Output of a DFT surrogate for real and hypothetical materials:

Calculations on a (041) slab of KSi$_3$As$_2$P (Pbam) with ML-RPBE yield an E$_{ad}$ of H using RPBE of 0.3 eV.
With ML-DFT (r2SCAN), we obtain for KZrS$_2$F (C2/m) a static dielectric constant of 16.
Calculations on Ga$_3$Bi$_5$O$_{12}$ (P1) (temperature: 300) with ML-DFT (r2SCAN) yield a κ$_L$ (avg., isotopically pure, 300 K, r2SCAN-BTE) of 1.4 W m-1 K-1.
Calculations on Rh$_3$Zr (Fm-3m) with ML-DFT (PBEsol) yield a ρ(300 K) of 11 μΩ-cm.